Estimates for ideal, clean interfaces

* CuZn(110) on LaPO4(010) (monazite structure): ML-estimated r2SCAN+rVV10 (remark: this method failed a lab check: a work of adhesion's change between two substrates) ideal work of separation (W_sep) 0.51 J/m^2
* tetragonal TiGa3 (101) deposited on hexagonal MoN (11-20): ML-estimated r2SCAN+rVV10 separation work 3.24 J/m^2
* Sr (001)/Si-terminated Ti3SiC2 (0001): ML-estimated r2SCAN+rVV10 (remark: this method has passed no lab check, and failed one on pairs that react) ideal work of separation (W_sep) 2.18 J/m^2
* P4/mmm FeNi(001) on I4/mmm Sr4As2O(001): ML-estimated r2SCAN+rVV10 (remark: this method failed a lab check: work of separation) separation work 1.18 J/m^2
* Pm-3n V3Sn(110) on Im-3m Na(110): ML-estimated r2SCAN+rVV10 separation work 1.22 J/m^2
* cubic Na (111) deposited on orthorhombic CoB (001): ML-estimated r2SCAN+rVV10 separation work 1.75 J/m^2
* cubic V3Sn (110) deposited on orthorhombic SrSn (010): ML-estimated r2SCAN+rVV10 separation work 1.89 J/m^2
* orthorhombic PtGe2 (010) deposited on tetragonal Mo2N (001): ML-estimated r2SCAN+rVV10 separation work 2.51 J/m^2
* Ce(001) on BeO(10−10) (wurtzite structure): ML-estimated r2SCAN+rVV10 (remark: this method failed a lab check: a work of adhesion's change between two substrates) ideal work of separation (W_sep) 0.89 J/m^2
* monoclinic Hf2Te (001) deposited on tetragonal NbRu (101): ML-estimated r2SCAN+rVV10 separation work 2.48 J/m^2
* orthorhombic CrB4 (101) deposited on cubic YAg (100): ML-estimated r2SCAN+rVV10 separation work 3.21 J/m^2
* tetragonal TaAs (103) deposited on hexagonal MgB2 (10-10): ML-estimated r2SCAN+rVV10 separation work 2.32 J/m^2
* hexagonal YB2 (10-11) deposited on orthorhombic Sb2S3 (100): ML-estimated r2SCAN+rVV10 (remark: this method failed a lab check: work of separation) separation work 2.12 J/m^2
* Pm-3m CoAl(100) on P4/mmm FeNi(001): ML-estimated r2SCAN+rVV10 separation work 5.5 J/m^2
* rhombohedral Ni3S2 (01-12) deposited on cubic NbIr3 (100): ML-estimated r2SCAN+rVV10 separation work 3.82 J/m^2
* Pm-3m LaPb3(100) on Fd-3m Ge(100): ML-estimated r2SCAN+rVV10 (remark: this method failed a lab check: work of separation) separation work 1.5 J/m^2
* cubic LaB6 (111) deposited on cubic BaTe (100): ML-estimated r2SCAN+rVV10 (remark: this method failed a lab check: work of separation) separation work 0.75 J/m^2
* hexagonal YSi2 (11-20) deposited on hexagonal Ni3N (0001): ML-estimated r2SCAN+rVV10 separation work 3.59 J/m^2
* cubic Na2Te (111) deposited on tetragonal La2Pd2O5 (100): ML-estimated r2SCAN+rVV10 separation work 0.64 J/m^2
* cubic Ir (100) deposited on hexagonal LaSeF (10-10): ML-estimated r2SCAN+rVV10 (remark: this method failed a lab check: work of separation) separation work 0.75 J/m^2
* P63/mmc Mg(0001) on I4/mcm Cr5B3(001): ML-estimated r2SCAN+rVV10 separation work 2.86 J/m^2
* rhombohedral Bi (0001) deposited on cubic YRh2 (100): ML-estimated r2SCAN+rVV10 separation work 2.02 J/m^2
* cubic Ba3SnO (110) deposited on orthorhombic YAlO3 (001): ML-estimated r2SCAN+rVV10 (remark: this method failed a lab check: work of separation) separation work 0.71 J/m^2
* I41md TaP(001) on R-3m LiPb(10-11): ML-estimated r2SCAN+rVV10 separation work 2.62 J/m^2
* hexagonal ZrB2 (0001) deposited on cubic BP (111)B: ML-estimated r2SCAN+rVV10 (remark: this method failed a lab check: work of separation) separation work 4.1 J/m^2
* cubic MgAg (110) deposited on tetragonal NbAs (103): ML-estimated r2SCAN+rVV10 separation work 1.73 J/m^2
* hexagonal TaSi2 (10-11) deposited on cubic RuSi (100): ML-estimated r2SCAN+rVV10 (remark: this method failed a lab check: work of separation) separation work 3.51 J/m^2
* tetragonal NbRu (101) deposited on cubic CdO (100): ML-estimated r2SCAN+rVV10 (remark: this method failed a lab check: work of separation) separation work 2.78 J/m^2
* I4/m Ti5Se4(100) on C2/m Nb2Se(100): ML-estimated r2SCAN+rVV10 separation work 1.66 J/m^2
* cubic SrPd2 (110) deposited on cubic Na2O (110): ML-estimated r2SCAN+rVV10 (remark: this method failed a lab check: work of separation) separation work 1.47 J/m^2
* orthorhombic SrZrO3 (010) deposited on tetragonal BaTiO3 (100): ML-estimated r2SCAN+rVV10 separation work 3.09 J/m^2
* F-43m GaP(111)B on Pnma YCuS2(001): ML-estimated r2SCAN+rVV10 separation work 0.71 J/m^2